Crystal & Symmetry & System & Method & Remark & Result \\
\hline
GaFe$_3$Rh$_4$O$_{12}$ & P2$_1$/c & - & ML-r2SCAN & - & clamped-ion dielectric permittivity ε(∞) 9 \\
Sr$_2$MgAs$_2$ & Cmc2$_1$ & substitutional vanadium on the Mg site & ML-HSE06 & further charges may be stable & charge-state transition level (+1/0) referenced to the VBM 0.8 eV \\
largely disordered AgPb on amorphous ZrO2 & - & - & ML-r2SCAN & a learned potential made the glass & ideal work of separation with unrelaxed surfaces 0.3 J m-2 \\
Fdd2 Y3Ge5(001) on P63mc AlN(11-20) & - & - & ML-r2SCAN+rVV10 & this method failed a lab check & W$_{sep}$ 1.5 J m-2 \\
Rb$_3$CePu$_2$S$_6$ & C2/m & - & ML-r2SCAN+rVV10 & - & E$_f$ -2.0 eV atom⁻¹ \\
Nb$_2$Pt$_4$P$_3$(21-31) & P-62m & - & ML-r2SCAN & - & r²SCAN adsorption energy of CH$_3$ 0.0 eV \\
ordered Cs$_{0.875}$Rb$_{0.125}$ & Fm-3m & - & ML-r2SCAN & - & shear modulus 3.8 GPa \\
Fm-3m ThN(111) on F-43m BN(110) & - & - & ML-r2SCAN+rVV10 with HSE06 band edges & this method failed a lab check & φ$_{Bn}$ 2.9 eV \\
Ta$_4$Mo$_3$Cr & P4/mmm & - & ML-r2SCAN & - & E$_f$ -0.1 eV atom⁻¹ \\
cubic indium digermanate & - & substitutional Al on the Ge site (AlGe) & ML-r2SCAN with HSE06 band edges & further charges may be stable & acceptor ionization energy (0/−1) 0.9 eV \\
AgLa$_5$Nb$_4$O$_{18}$(101) & Cm & - & ML-r2SCAN+rVV10 & - & specific surface energy 1.1 J m-2 \\
TiGe$_2$O$_6$ & C2/c & - & ML-PBEsol & - & E$_f$ -2.1 eV atom⁻¹ \\
CaGeSe$_2$ & Pmc2$_1$ & - & ML-r2SCAN & - & ε$_∞$ (r2SCAN) 12 \\
PtPd$_2$Zn(111) & P4/mmm & - & ML-r2SCAN & - & specific surface energy 1.5 J m-2 \\
CuBrF$_{10}$ & P2$_1$/c & - & ML-r2SCAN+rVV10 & - & hole effective mass m$_h$* 12 m_0 \\
Zr8TaGa3Mo2C8 & Amm2 & - & ML-r2SCAN & - & E$_f$ -0.8 eV atom⁻¹ \\
crystalline Nb$_3$VC$_4$ on an amorphous ZrO$_2$ substrate & - & - & ML-r2SCAN & a learned potential made the glass & ideal work of separation with unrelaxed surfaces 1.6 J m-2 \\
Y$_3$Sc$_{11}$Si$_{15}$Rh & Ibam & - & ML-r2SCAN & - & plasma frequency 1.9 eV \\
chalcopyrite AgGaTe$_2$ (110)/Nowotny–Juza LiZnP (110) interface & - & - & ML-r2SCAN+rVV10 & this method failed a lab check & W$_{sep}$ 0.9 J m-2 \\
YMo$_3$B & Pm-3m & - & ML-r2SCAN & - & shear modulus 75 GPa \\
NaNbO3/KTa0.75Sb0.25O3 on Ba0.5Sr0.5TiO3(001) & - & - & an ML model of a dielectric-dependent hybrid + SOC & this method failed a lab check & conduction band lineup (second layer measured from the first layer) 0.5 eV \\
La$_3$GaO$_6$ & Cmc2$_1$ & O vacancy (VO) & ML-r2SCAN with HSE06 band edges & further charges may be stable & charge-state transition level (+1/0) referenced to the VBM 4.5 eV \\
a-Si$_{0.57}$Sc$_{0.29}$Sr$_{0.14}$O$_{1.71}$ & - & - & ML-r2SCAN & a learned potential made the glass & ΔE$_{form}$ -3.2 eV atom⁻¹ \\
CsErSiS$_4$(110) & P2$_1$2$_1$2$_1$ & from the bulk band edges & ML-HSE06 & 4f levels left out & ionization energy 6.4 eV \\